Rough figures, taken from calculations and perturbed at random

wurtzite AlN, hydrogen interstitial beside lithium replacing an aluminum atom
functional: approximate HSE06
Fermi-level-dependent binding energy at the valence band's top: 0.96 eV

β-Ga2O3 (C2/m), one N atom in place of a host O atom with Al occupying one Ga site as its nearest neighbour
functional: approximate HSE06
remark: Al_Ga–N_O(+4) has rearranged away from the named sites; the host may rearrange around Al_Ga–N_O(+4)
energy gain upon Al_Ga(0) + N_O(+4) → Al_Ga–N_O(+4): -0.31 eV

tetragonal SrTiO3, interstitially diffusing Sb with charge +3
functional: approximate HSE06
remark: At the highest saddle the closed shell isn't the lowest electronic state
migration barrier (in all three dimensions): 2.22 eV

Si-I, nearest-neighbor pair of an extra, interstitial N atom and a Bi atom occupying a Si site
functional: approximate HSE06
binding energy for Bi_Si(+1) + N_i(0) → Bi_Si–N_i(+1): 0.63 eV

Hf0.5Zr0.5O2 in hafnia's polar orthorhombic form, with Hf and Zr in alternate (001) planes, aluminum at a hafnium site paired with tungsten substituting for hafnium
functional: approximate HSE06
remark: some electrons of Al_Hf–W_Hf(-4) may be the host's own; Al_Hf–W_Hf(-4) may not be converged
transition level above valence band (-2/-4): 5.29 eV

bixbyite In2O3, W_In-V_In complex
functional: approximate HSE06
remark: the host may rearrange around W_In–v_In(+3)
reaction energy gain for W_In(+3) + v_In(0) → W_In–v_In(+3): 1 eV

cubic BAs (F-43m), Si on As's site next to a vacancy of B
functional: approximate HSE06
binding energy (positive if they attract) (Si_As(-1) + v_B(0) + h⁺ → Si_As–v_B(0)): 1.17 eV

wurtzite GaN (P63mc), B on the Ga site beside As substituting for N
functional: approximate HSE06
+1/0 ionization level above the VBM: 0.36 eV

cubic BN, nearest-neighbour configuration of one Mg atom in place of a host B atom and the N vacancy
functional: approximate HSE06
-1/-2 charge-state transition energy above the VBM: 5.89 eV

beta-Si3N4 (P63/m), nearest-neighbor pair of phosphorus on the silicon site and a P_Si substitution
functional: approximate HSE06
reaction energy gain for P_Si(-1) + P_Si(-1) → P_Si–P_Si(-2): 0.33 eV

zinc-blende InP (F-43m), complex of beryllium in place of one indium atom and magnesium on the indium site
functional: approximate HSE06
binding energy with pair and constituents neutral: -0.23 eV

4H-SiC (P63mc), Ge_Si-Ti_Si pair
functional: approximate HSE06
binding energy at E_F = the valence band's top: 0.13 eV

α-Al2O3, substitutional Hf on the Al site and Hf at a site normally held by Al side by side
functional: approximate HSE06
-1/-2 charge-state transition energy above the VBM: 8.07 eV

SiO2 (P3221), Cr(i), q = 0, α-quartz, unpaired electrons: 4
functional: approximate r2SCAN
rate-limiting migration barrier (along [0 0 1]): 1.1 eV

GaAs (F-43m), Zn migration by the vacancy mechanism, zinc-blende, on Ga's site, paired with a vacancy of Ga, charge -4
functional: approximate r2SCAN
remark: The guest and the vacancy have formal charges of one sign, so they may repel, and be kept together only by the definition
long-range migration barrier (in all three dimensions): 1.85 eV

monoclinic HfO2 (P21/c), nearest-neighbour configuration of substitutional Ti on the Hf site and the Sn_Hf substitutional defect
functional: approximate HSE06
+1/0 ionization level above the VBM: 0.45 eV

NiSi2, Pd(Ni) diffusing via V(Ni), fluorite-type
functional: approximate r2SCAN
remark: In r2SCAN the search met a form with two or more host atoms on other elements' sites, 2.0 eV under the path's top
rate-limiting migration barrier (in all three dimensions): 3.14 eV

La2O3 (P-3m1), Be_La–V_La pair in the -4 charge state, hexagonal
functional: approximate HSE06
remark: The guest and the vacancy have formal charges of one sign, so they may repel, and be kept together only by the definition
migration enthalpy (within the (0 0 1) plane): 0.69 eV

HfSiO4 (I41/amd), Y_Hf substitutional defect with Si at a site normally held by Hf as its nearest neighbour
functional: approximate HSE06
charge-neutral pair binding energy: 1.34 eV

B1 MgO, N replacing an O atom
functional: approximate HSE06
thermodynamic charge transition level (+1/0) from the valence band: 0.66 eV

Si2N2O (Cmc21), N on O's site next to interstitial H
functional: approximate HSE06
binding energy of the 0 complex: 2.54 eV

TiO2 (P42/mnm), Ga migration by the interstitial mechanism, rutile, charge +3
functional: approximate HSE06
activation energy for migration (along [0 0 1]): 0.17 eV

C (Fd-3m), carbon atom at an interstitial site beside substitutional tin on the carbon sublattice
functional: approximate HSE06
remark: Sn_C–C_i(0) may not be converged
binding energy (Fermi level at mid-gap): 1.99 eV

alpha-Ge, As_Ge-C_Ge complex
functional: approximate HSE06
pair binding energy (As_Ge(+1) + C_Ge(0) + e⁻ → As_Ge–C_Ge(0)): -0.29 eV

cubic Y2O3, vacant Y site and N occupying one O site side by side
functional: approximate HSE06
charge-neutral pair binding energy: 4.49 eV

SnO2 (P42/mnm), interstitial phosphorus diffusion, rutile, charge +5
functional: approximate HSE06
remark: r2SCAN's barrier changed by +0.60 eV from the smaller supercell to the larger, so it may not be converged in the cell's size
long-range migration barrier (along [0 0 1]): 1.38 eV

TiN (Fm-3m), C migration by the interstitial mechanism, rock-salt
functional: approximate r2SCAN
migration enthalpy (in all three dimensions): 2.03 eV

Ti (P63/mmc), interstitial C atom, hcp
functional: approximate r2SCAN
migration barrier (within the (0 0 1) plane): 1.69 eV

fcc Au, vacancy-mediated Co_Au (V_Au partner)
functional: approximate r2SCAN
activation energy for migration (in all three dimensions): 0.46 eV

cubic CaF2, substitutional O on the F sublattice next to an extra, interstitial F atom
functional: approximate HSE06
remark: O_F–F_i(+1) has rearranged away from the named sites
ε(+1/0) referenced to the valence band edge: 1.65 eV

monoclinic ZrO2 (P21/c), Cl on O's site next to Hf on Zr's site
functional: approximate HSE06
binding energy (positive if they attract) (Cl_O(0) + Hf_Zr(0) → Cl_O–Hf_Zr(0)): 0.16 eV

ZrSiO4 (I41/amd), Pt_int, q = +2, zircon-type
functional: approximate r2SCAN
migration barrier (along [0 0 1]): 0.98 eV